Surrogate-model predictions

At the ML-predicted r2SCAN+rVV10 level, a film of Ta2GaC (0001) on Er (0001) shows a work of separation W_sep of 3.76 J/m².

At the ML-predicted r2SCAN+rVV10 level, a film of NbRh3 (100) on Sr2Sn (001) (remark: this method failed a lab check: work of separation) shows a work of separation W_sep of 2.49 J/m².

According to ML-predicted r2SCAN+rVV10, R-3m RbTbSe2(0001) on C2/c Y2GeO5(110) has a work of separation W_sep of 0.39 J/m².

At the ML-predicted r2SCAN+rVV10 level, ZrO2 (001) (baddeleyite type) covered by Pb (001) (remark: this method failed a lab check: a work of adhesion's change between two substrates) shows a work of separation W_sep of 0.47 J/m².